The following values are all machine-learning estimates of the named functional's results, rather than calculations or measurements. Some random noise has been added.

ML-estimated HSE06 hybrid DFT predicts the binding energy (positive if they attract) (between neutral defects) for Be on Sc's site next to interstitial Sc in cubic Sc2O3 (Ia-3) to be 7.4 eV.
For the binding energy of the complex (neutral pair from neutral constituents, energy released on pairing) of Ba on Mo's site next to Ta on Mo's site in 2H-MoS2 (P63/mmc), ML-estimated HSE06 hybrid DFT yields 0.8 eV.
Within ML-estimated HSE06 hybrid DFT, the binding energy Eb for neutral pair from neutral constituents (energy cost of separating the pair) for Si at the As position next to S at the As position in cubic boron arsenide comes to 1.69 eV.
For a Bi–O defect pair (Bi_Ga–O_Sb) in GaSb, ML-estimated HSE06 hybrid DFT gives the E_b (> 0 is attractive) for neutral defects as about 1.9 eV.
In the ML-estimated HSE06 hybrid DFT description of a vacancy of S next to La on Zn's site in zinc-blende ZnS (F-43m), the association energy for neutral defects (energy released on pairing) is about 1.35 eV.
With exchange and correlation described by ML-estimated HSE06 hybrid DFT, the binding energy (neutral pair from neutral constituents, isolated defects minus complex) for the complex formed by gallium-site cadmium and gallium-site cobalt in wurtzite GaN is 0.9 eV.
